Estimated by a model fitted to DFT

[estimated HSE06] InGaZnO4 (P2/m), single Lu atom replacing Ga next to one H atom in an interstitial position, an ordered alloy: binding energy in the neutral charge state = 0.22 eV